| formula | theory | remark | Ec − EF at the interface [eV] |
|---|---|---|---|
| GeS monolayer/Pb(100) | ML-r²SCAN+rVV10 with HSE06 band edges | this method failed a lab check | 0.88 |
| h-BN monolayer/Ru(10-10) | ML-r²SCAN+rVV10 with HSE06 band edges | this method failed a lab check | 2.38 |
| MoSSe monolayer (S side down)/Sn(100) | ML-r²SCAN+rVV10 with HSE06 band edges | this method failed a lab check | 0.35 |
| GeS monolayer/Pt(110) | ML-r²SCAN+rVV10 with HSE06 band edges | this method failed a lab check | 1.02 |